Properties predicted by machine learning for real and hypothetical materials:

[ML-DFT (r2SCAN)] amorphous SiO2/HfO2 with an oxide layer of 75% Ta and 25% Ag (remark: a learned potential made the glass; this method failed a lab check; the HfO2 is largely crystalline): gate threshold voltage shift = -0.50 V
[an ML model of a dielectric-dependent hybrid + SOC] NaNbS3/Ba0.5Pb0.5HfO3 on K0.5Na0.5TaO3(001) (remark: this method failed a lab check): band offset VBM(first layer) − VBM(second layer) = -0.5 eV
[ML-r²SCAN+rVV10] MAX-phase V2GaC(0001)/trigonal Ge2As2Te5(0001) (remark: this method failed a lab check): interfacial work of separation = 2.4 J/m²
[ML-r²SCAN with HSE06 band edges] LiAl3As2Te2 in Pna2_1, hydrogen in an interstitial position (remark: further charges may be stable): (0/1+) CTL above the VBM = 0.9 eV
[ML-DFT (r2SCAN)] Re-Pt compound RePt in R-3m, (01-15) facet: surface energy = 2.5 J/m²
[ML-DFT (r2SCAN)] face-centered cubic zinc metal, Sc as a dilute alloying solute: solution energy E_sol (elemental solute reference) = -1.0 eV
[ML-r²SCAN and r²SCAN+rVV10] Te8W9Se6F4 in P3m1: static dielectric constant κ = 13
[ML-DFT (r2SCAN)] amorphous SiO2/HfO2 with a mixed-oxide dipole layer (75% Al, 25% V) (remark: a learned potential made the glass; this method failed a lab check; the HfO2 is largely crystalline): gate threshold voltage shift = 0.12 V